1. Zn0.875Cd0.125Se/In0.8125Ga0.1875As0.3125P0.6875 on InP(001): ML-HSE06 + SOC (remark: this method failed a lab check) VBO (Zn₀.₈₇₅Cd₀.₁₂₅Se − In₀.₈₁₂₅Ga₀.₁₈₇₅As₀.₃₁₂₅P₀.₆₈₇₅) -0.46 eV
2. In₀.₄₃₇₅Al₀.₅₆₂₅As₀.₄₃₇₅P₀.₅₆₂₅/In₀.₁₈₇₅Al₀.₀₆₂₅Ga₀.₇₅As₀.₆₂₅P₀.₃₇₅ heterostructure on GaAs(001): ML-HSE06 + SOC (remark: this method failed a lab check) VBO (In₀.₄₃₇₅Al₀.₅₆₂₅As₀.₄₃₇₅P₀.₅₆₂₅ − In₀.₁₈₇₅Al₀.₀₆₂₅Ga₀.₇₅As₀.₆₂₅P₀.₃₇₅) -0.33 eV
3. Ga₀.₈₁₂₅Al₀.₁₈₇₅N/ZnO heterostructure on GaN(101̄0): ML-HSE06 + SOC (remark: this method failed a lab check) VBO (Al₀.₁₈₇₅Ga₀.₈₁₂₅N − ZnO) -0.18 eV
4. GaAs0.8125Sb0.1875/Al0.125Ga0.875As on InP0.625Sb0.375(001): ML-HSE06 + SOC (remark: this method failed a lab check) VBO (GaAs₀.₈₁₂₅Sb₀.₁₈₇₅ − Al₀.₁₂₅Ga₀.₈₇₅As) 0.14 eV
5. ZnTe₀.₄₃₇₅S₀.₅₆₂₅/Al₀.₇₅In₀.₂₅As heterostructure on ZnSe₀.₃₇₅Te₀.₆₂₅(001): ML-HSE06 + SOC (remark: this method failed a lab check) VBO (ZnS₀.₅₆₂₅Te₀.₄₃₇₅ − In₀.₂₅Al₀.₇₅As) -0.14 eV
6. AlP₀.₁₂₅As₀.₈₇₅/Ga₀.₆₈₇₅Al₀.₃₁₂₅P heterostructure on Al₀.₀₆₂₅Ga₀.₉₃₇₅P(110): ML-HSE06 + SOC (remark: this method failed a lab check) VBO (AlAs₀.₈₇₅P₀.₁₂₅ − Al₀.₃₁₂₅Ga₀.₆₈₇₅P) 0.29 eV
7. Ga₀.₂₅In₀.₇₅As/Ga₀.₀₆₂₅In₀.₉₃₇₅As heterostructure on In₀.₃₇₅Ga₀.₆₂₅As(001): ML-HSE06 + SOC (remark: this method failed a lab check) VBO (In₀.₇₅Ga₀.₂₅As − In₀.₉₃₇₅Ga₀.₀₆₂₅As) -0.06 eV
8. In0.5625Al0.4375As/In0.4375Al0.5625As0.3125Sb0.6875 on InAs(001): ML-HSE06 + SOC (remark: this method failed a lab check) VBO (In₀.₅₆₂₅Al₀.₄₃₇₅As − In₀.₄₃₇₅Al₀.₅₆₂₅As₀.₃₁₂₅Sb₀.₆₈₇₅) -0.41 eV
9. Zn0.3125Cd0.6875Se/Hg0.4375Mg0.5625Se on GaSb(110): ML-HSE06 + SOC (remark: this method failed a lab check) VBO (Zn₀.₃₁₂₅Cd₀.₆₈₇₅Se − Hg₀.₄₃₇₅Mg₀.₅₆₂₅Se) 0.15 eV
10. GaSb/In₀.₁₈₇₅Al₀.₈₁₂₅As₀.₅₆₂₅Sb₀.₄₃₇₅ heterostructure on InAs(001): ML-HSE06 + SOC (remark: this method failed a lab check) VBO (GaSb − In₀.₁₈₇₅Al₀.₈₁₂₅As₀.₅₆₂₅Sb₀.₄₃₇₅) 0.60 eV
11. AlP₀.₀₆₂₅As₀.₉₃₇₅/GaP₀.₄₃₇₅As₀.₅₆₂₅ heterostructure on GaAs(001): ML-HSE06 + SOC (remark: this method failed a lab check) VBO (AlAs₀.₉₃₇₅P₀.₀₆₂₅ − GaAs₀.₅₆₂₅P₀.₄₃₇₅) -0.49 eV
12. InP/In₀.₁₈₇₅Al₀.₁₂₅Ga₀.₆₈₇₅As heterostructure on GaAs(001): ML-HSE06 + SOC (remark: this method failed a lab check) VBO (InP − In₀.₁₈₇₅Al₀.₁₂₅Ga₀.₆₈₇₅As) -0.30 eV
13. Al₀.₆₈₇₅In₀.₃₁₂₅Sb/Al₀.₈₁₂₅In₀.₁₈₇₅Sb heterostructure on InAs₀.₈₇₅P₀.₁₂₅(001): ML-HSE06 + SOC (remark: this method failed a lab check) VBO (In₀.₃₁₂₅Al₀.₆₈₇₅Sb − In₀.₁₈₇₅Al₀.₈₁₂₅Sb) 0.10 eV
14. InP₀.₁₂₅As₀.₈₇₅/In₀.₀₆₂₅Ga₀.₉₃₇₅As₀.₃₁₂₅Sb₀.₆₈₇₅ heterostructure on Zn₀.₆₂₅Cd₀.₃₇₅Se(001): ML-HSE06 + SOC (remark: this method failed a lab check) VBO (InAs₀.₈₇₅P₀.₁₂₅ − In₀.₀₆₂₅Ga₀.₉₃₇₅As₀.₃₁₂₅Sb₀.₆₈₇₅) -0.55 eV
15. GaP₀.₀₆₂₅As₀.₉₃₇₅/Ga₀.₃₁₂₅Al₀.₆₈₇₅P heterostructure on AlAs₀.₁₈₇₅P₀.₈₁₂₅(001): ML-HSE06 + SOC (remark: this method failed a lab check) VBO (GaAs₀.₉₃₇₅P₀.₀₆₂₅ − Al₀.₆₈₇₅Ga₀.₃₁₂₅P) 1.01 eV
16. In0.0625Ga0.9375P0.5625Sb0.4375/GaAs0.9375P0.0625 on GaAs(001): ML-HSE06 + SOC (remark: this method failed a lab check) VBO (In₀.₀₆₂₅Ga₀.₉₃₇₅P₀.₅₆₂₅Sb₀.₄₃₇₅ − GaAs₀.₉₃₇₅P₀.₀₆₂₅) 0.40 eV